Machine-learning estimates, not calculations

β-Ga2O3 (space group C2/m), Ta on Ga's site next to a vacancy of O | surrogate HSE06 hybrid DFT | Eb ((Ta_Ga–V_O)[4+] formed from Ta_Ga[2+] + V_O[2+], > 0 is attractive): -1.37 eV